ML-DFT-r2SCAN predicts that Cu3B2N4 in Cmce has a cohesive energy of 5.02 eV/atom. ML-DFT-r2SCAN gives BaCa2GeO6 in P21/c a cohesive energy of 5.15 eV/atom. ML-DFT-r2SCAN gives AgCuPd6 in R-3m a cohesive energy of 3.93 eV/atom. ML-DFT-r2SCAN predicts that LaPd3Si2 in No. 12 has a cohesive energy of 5.15 eV/atom. ML-DFT-r2SCAN predicts that CdNb3S6 in P6322 has a cohesive energy of 5.01 eV/atom. ML-r²SCAN+rVV10 gives Cs3Rb2NaCl6 in No. 12 a cohesive energy of 3.33 eV/atom. ML-r²SCAN+rVV10 predicts that Cs2Ba2S3 in No. 198 has a cohesive energy of 4.03 eV/atom. ML-DFT-r2SCAN predicts that Ga10SnS14 in No. 6 has a cohesive energy of 3.67 eV/atom. ML-DFT-r2SCAN predicts that Y2Ir9B6 in No. 191 has a cohesive energy of 7.08 eV/atom. ML-DFT-r2SCAN predicts that Ca2InNb3O10 in No. 11 has a cohesive energy of 6.30 eV/atom. ML-DFT-r2SCAN predicts that Ga2TaO3 in No. 3 has a cohesive energy of 5.76 eV/atom. ML-DFT-r2SCAN gives ScPdPtGa in No. 216 a cohesive energy of 5.14 eV/atom. ML-DFT-r2SCAN predicts that CrNi6Zn in No. 123 has a cohesive energy of 4.16 eV/atom. ML-DFT-r2SCAN gives HfGa2Ge2 in No. 62 a cohesive energy of 4.20 eV/atom. ML-DFT-r2SCAN predicts that Mg2Sc2FeAl3 in No. 123 has a cohesive energy of 3.59 eV/atom. ML-r²SCAN+rVV10 predicts that CrIr2O7 in P-1 has a cohesive energy of 5.15 eV/atom. ML-r²SCAN+rVV10 gives Zr2Bi2SbTe in No. 99 a cohesive energy of 4.33 eV/atom. ML-DFT-r2SCAN gives LiCaAs in No. 189 a cohesive energy of 3.38 eV/atom. ML-DFT-r2SCAN gives SnGe in Fm-3m a cohesive energy of 3.40 eV/atom. ML-DFT-r2SCAN predicts that Zr3BP in Cmcm has a cohesive energy of 6.33 eV/atom. ML-DFT-r2SCAN predicts that NiZr6Si2 in P-62m has a cohesive energy of 5.95 eV/atom. ML-DFT-r2SCAN gives La2CSe in Fd-3m a cohesive energy of 5.70 eV/atom. ML-DFT-r2SCAN gives Y5AgZn2 in No. 72 a cohesive energy of 3.50 eV/atom. ML-DFT-r2SCAN gives Hf4MoN5 in No. 87 a cohesive energy of 7.16 eV/atom.